Machine-learning estimates

Crystal; Symmetry; Functional; Remark; κL,min [W m⁻¹ K⁻¹]
orthorhombic gadolinium titanium tantalate (GdTiTaO6); No. 19; ML-r2SCAN; -; 1.34
V3Mo5; Im-3m; ML-r2SCAN; probably metallic, and in good metals electrons carry most of the heat; 1.20
Sc8Si3CSe4; R-3m; ML-r2SCAN; probably metallic, and in good metals electrons carry most of the heat; 1.05
trigonal Al8Co3Ni21Au16; No. 147; ML-r2SCAN; probably metallic, and in good metals electrons carry most of the heat; 0.85